| Formula | Symmetry | Case | Theory | Remark | Result |
|---|---|---|---|---|---|
| Rb$_{2}$PdO$_{2}$ | Immm, orthorhombic | rubidium-on-palladium antisite defect (Rb$_{Pd}$), at the defect's most favorable μ limit | ML-r²SCAN with HSE06 band edges | further charges may be stable | formation energy with Fermi level in mid gap 1.76 eV |
| Y$_{2}$Ag$_{2}$O$_{2}$TeSe | P4mm, tetragonal | sodium dopant on an yttrium site (Na$_{Y}$), at the defect's most favorable μ limit | ML-r²SCAN with HSE06 band edges | further charges may be stable | formation energy with Fermi level in mid gap 0.15 eV |
| K$_{3}$BiO$_{3}$ | P2$_{1}$3, cubic | potassium-site vacancy (V$_{K}$), at the defect's most favorable μ limit | ML-r²SCAN with HSE06 band edges | further charges may be stable | formation energy with Fermi level in mid gap 0.52 eV |
| TbGaO$_{3}$ | R-3, rhombohedral | gallium self-interstitial (Ga$_{i}$), at the defect's most favorable μ limit | ML-r²SCAN with HSE06 band edges | further charges may be stable | formation energy with Fermi level in mid gap 1.49 eV |
| Mg$_{2}$HfS$_{4}$ | Pnma, orthorhombic | cobalt dopant on a hafnium site (Co$_{Hf}$) | an ML model of the study of a defect (r²SCAN, against HSE06's band edges) | further charges may be stable | defect's formation energy in mid-gap, under the growth that favours it 1.42 eV |
| RaTi$_{5}$O$_{11}$ | P2$_{1}$/c, monoclinic | chromium dopant on a titanium site (Cr$_{Ti}$) | an ML model of the study of a defect (r²SCAN, against HSE06's band edges) | further charges may be stable | defect's formation energy in mid-gap, under the growth that favours it 0.31 eV |
| CaZnSi2O6 | C2/c | In on Si's site, in the growth that favours it most | ML-r²SCAN with HSE06 band edges | further charges may be stable | formation energy with Fermi level in mid gap 1.53 eV |
| BaNbSbO$_{6}$ | P-31c, trigonal | barium-site vacancy (V$_{Ba}$), at the defect's most favorable μ limit | ML-r²SCAN with HSE06 band edges | further charges may be stable | formation energy with Fermi level in mid gap 3.23 eV |
| Sr$_{5}$In$_{2}$P$_{6}$ | Pbam, orthorhombic | indium-site vacancy (V$_{In}$), at the defect's most favorable μ limit | ML-r²SCAN+rVV10 with HSE06 band edges | further charges may be stable | formation energy with Fermi level in mid gap 1.84 eV |
| Al$_{2}$SiS | I-42d, tetragonal | boron dopant on a silicon site (B$_{Si}$), at the defect's most favorable μ limit | ML-r²SCAN with HSE06 band edges | further charges may be stable | formation energy with Fermi level in mid gap 0.98 eV |
| CaZn4SiAsI2N3 | P-1 | Au on As's site, in the growth that favours it most | ML-r²SCAN with HSE06 band edges | further charges may be stable | formation energy with Fermi level in mid gap 2.08 eV |
| cadmium sulphide | F-43m, cubic | aluminum interstitial (Al$_{i}$) | an ML model of the study of a defect (r²SCAN, against HSE06's band edges) | further charges may be stable | defect's formation energy in mid-gap, under the growth that favours it 0.77 eV |
| Cu$_{2}$Ga$_{2}$O$_{5}$ | Cmc2$_{1}$, orthorhombic | gallium-site vacancy (V$_{Ga}$), at the defect's most favorable μ limit | ML-r²SCAN with HSE06 band edges | further charges may be stable | formation energy with Fermi level in mid gap 3.36 eV |
| Ag2AlSbS4 | P1 | S vacancy, in the growth that favours it most | ML-r²SCAN+rVV10 with HSE06 band edges | further charges may be stable | formation energy with Fermi level in mid gap 1.51 eV |
| lanthanum oxyselenide | P-3m1, trigonal | nitrogen dopant on a selenium site (N$_{Se}$), at the defect's most favorable μ limit | ML-r²SCAN with HSE06 band edges | further charges may be stable | formation energy with Fermi level in mid gap 1.46 eV |
| C$_{8}$H$_{7}$N$_{3}$O$_{4}$ | P-1, triclinic | nitrogen self-interstitial (N$_{i}$), at the defect's most favorable μ limit | ML-r²SCAN with HSE06 band edges | further charges may be stable | formation energy with Fermi level in mid gap 2.59 eV |
| CuCdW2O8 | C2/c | Br on O's site, in the growth that favours it most | ML-r²SCAN with HSE06 band edges | further charges may be stable | formation energy with Fermi level in mid gap 1.48 eV |
| CsYO$_{2}$ | R-3m, rhombohedral | cesium-site vacancy (V$_{Cs}$), at the defect's most favorable μ limit | ML-r²SCAN with HSE06 band edges | further charges may be stable | formation energy with Fermi level in mid gap -0.16 eV |
| Ca3In2Si3O12 | Ia-3d | Tb on Ca's site, in the growth that favours it most | ML-r²SCAN with HSE06 band edges | further charges may be stable | formation energy with Fermi level in mid gap -0.53 eV |
| lithium metavanadate | R3c, rhombohedral | vanadium self-interstitial, at the defect's most favorable μ limit | ML-r²SCAN with HSE06 band edges | further charges may be stable | formation energy with Fermi level in mid gap -0.93 eV |
| AgCdAlTe$_{3}$ | Cm, monoclinic | hydrogen interstitial (H$_{i}$), at the defect's most favorable μ limit | ML-r²SCAN+rVV10 with HSE06 band edges | further charges may be stable | formation energy with Fermi level in mid gap 1.51 eV |
| yttrium pyrogermanate | Fd-3m, cubic | fluorine dopant on an oxygen site (F$_{O}$), at the defect's most favorable μ limit | ML-r²SCAN with HSE06 band edges | further charges may be stable | formation energy with Fermi level in mid gap -0.05 eV |
| TiFeCu$_{4}$Te$_{5}$ | Pnma, orthorhombic | manganese dopant on a titanium site (Mn$_{Ti}$), at the defect's most favorable μ limit | ML-r²SCAN+rVV10 with HSE06 band edges | further charges may be stable | formation energy with Fermi level in mid gap 0.30 eV |
| HgGa$_{4}$Sb$_{4}$Te | R3m, rhombohedral | zinc interstitial (Zn$_{i}$) | an ML model of the study of a defect (r²SCAN, against HSE06's band edges) | further charges may be stable | defect's formation energy in mid-gap, under the growth that favours it 1.73 eV |
| Ga$_{8}$As$_{7}$P | F-43m, cubic | silicon dopant on a gallium site (Si$_{Ga}$), at the defect's most favorable μ limit | ML-r²SCAN with HSE06 band edges | further charges may be stable | formation energy with Fermi level in mid gap 0.34 eV |
| Ge(SeO3)2 | P21/c | interstitial O, in the growth that favours it most | ML-r²SCAN with HSE06 band edges | further charges may be stable | formation energy with Fermi level in mid gap 1.98 eV |
| Sb$_{8}$Se$_{3}$S$_{9}$ | P-1, triclinic | aluminum interstitial (Al$_{i}$) | an ML model of the study of a defect (r²SCAN+rVV10, against HSE06's band edges) | further charges may be stable | defect's formation energy in mid-gap, under the growth that favours it 1.27 eV |
| Ga$_{4}$Sb$_{3}$As | P-43m, cubic | zinc interstitial (Zn$_{i}$) | an ML model of the study of a defect (r²SCAN+rVV10, against HSE06's band edges) | further charges may be stable | defect's formation energy in mid-gap, under the growth that favours it 1.65 eV |
| BiVO4 | I41/a | Si on V's site, in the growth that favours it most | ML-r²SCAN with HSE06 band edges | further charges may be stable | formation energy with Fermi level in mid gap 0.37 eV |
| MgB$_{3}$C$_{2}$N | C2/c, monoclinic | aluminum dopant on a carbon site (Al$_{C}$), at the defect's most favorable μ limit | ML-r²SCAN with HSE06 band edges | further charges may be stable | formation energy with Fermi level in mid gap 5.37 eV |
| magnesium germanium phosphide | I-42d, tetragonal | vanadium dopant on a magnesium site | an ML model of the study of a defect (r²SCAN, against HSE06's band edges) | further charges may be stable | defect's formation energy in mid-gap, under the growth that favours it 1.58 eV |
| InN | P63mc | interstitial H, in the growth that favours it most | ML-r²SCAN with HSE06 band edges | further charges may be stable | formation energy with Fermi level in mid gap 0.19 eV |